Neural-network predictions for real and hypothetical materials (not simulated directly).

[ML-DFT-r2SCAN] Co5ErFe3 (space group I4mm): density = 9.04 g/cm³
[ML-DFT-r2SCAN] Mg2Ni3Cu2 (space group R-3m): density = 6.52 g/cm³
[ML-DFT-r2SCAN] Rb2PO3 (space group P63mc): density = 3.43 g/cm³
[ML-r2SCAN+rVV10] MgSc9Al3Te18Se (space group P4mm): density = 4.98 g/cm³
[ML-DFT-r2SCAN] CsRbI2F4 (space group P63/mmc): density = 3.87 g/cm³
[ML-DFT-r2SCAN] AgRhF4 (space group Cmmm): density = 5.50 g/cm³
[ML-r2SCAN+rVV10] Zr3Zn4PPt3Au3 (space group P4/mmm): density = 12.5 g/cm³
[ML-DFT-r2SCAN] Cs2ZnYb (space group Cmcm): density = 4.41 g/cm³